Output of a DFT surrogate for possibly hypothetical materials (not calculations):

We ran ML-r²SCAN on Al₉LaMn₂ (P6/mmm, hexagonal) and found that its Drude plasma energy ħΩ_p is 2.83 eV.
When C_P in manganese tetraphosphide (P-1, triclinic) is calculated with ML-r2SCAN with HSE06 band edges (remark: further charges may be stable), the (0/-1) thermodynamic transition level above the valence band edge is 0.54 eV.